Estimates for ideal, clean interfaces

Bi₄Si₃O₁₂ (110)/IrF₃ (101̄4) by ML-estimated r²SCAN+rVV10 => work of separation per unit area 2.14 J/m^2
Nb₅Se₄ (100)/V₃Sb (110) by ML-estimated r²SCAN+rVV10 => work of separation per unit area 3.16 J/m^2
Cmcm Pd3S(111) on P4/mmm TiAl(001) by ML-estimated r²SCAN+rVV10 => work of separation per unit area 4.59 J/m^2
Cu (001) in contact with SrO (001) (rock salt structure) by ML-estimated r²SCAN+rVV10 (remark: this method failed a lab check: a work of adhesion's change between two substrates) => interface separation energy 0.98 J/m^2
Au (110)/Nb₅Ge₃ (110) by ML-estimated r²SCAN+rVV10 => work of separation per unit area 3.43 J/m^2
Pd₂B (110)/Co₂FeAl (111) by ML-estimated r²SCAN+rVV10 => work of separation per unit area 3.56 J/m^2
Immm Ti3B4(001) on P63/mmc GaS(0001) by ML-estimated r²SCAN+rVV10 (remark: this method failed a lab check: work of separation) => work of separation per unit area 1.38 J/m^2
PtCoO₂ (0001)/CsPbCl₃ (100) by ML-estimated r²SCAN+rVV10 (remark: this method failed a lab check: work of separation) => work of separation per unit area 1.81 J/m^2
AlGaN₂ (100) [wurtzite (11-20)]/RbO (011) by ML-estimated r²SCAN+rVV10 => work of separation per unit area 0.51 J/m^2
ScGe (010)/CuInSe₂ (110) by ML-estimated r²SCAN+rVV10 (remark: this method failed a lab check: work of separation) => work of separation per unit area 1.36 J/m^2
Bi (0001)/WN (0001) by ML-estimated r²SCAN+rVV10 => work of separation per unit area 1.49 J/m^2
Sc(0001) on N-ended TaN(0001) (tungsten carbide structure) by ML-estimated r²SCAN+rVV10 (remark: this method has passed no lab check, and failed one on pairs that react) => interface separation energy 7.25 J/m^2
I4/mmm In(001) on Fm-3m TiN(100) by ML-estimated r²SCAN+rVV10 => work of separation per unit area 0.92 J/m^2
Hf₂S (0001)/Pt₂Si (100) by ML-estimated r²SCAN+rVV10 => work of separation per unit area 4.47 J/m^2
CuAu₃ (100)/GaAs (100) by ML-estimated r²SCAN+rVV10 (remark: this method failed a lab check: work of separation) => work of separation per unit area 1.98 J/m^2
YSi (010)/TiB₂ (101̄2) by ML-estimated r²SCAN+rVV10 => work of separation per unit area 2.39 J/m^2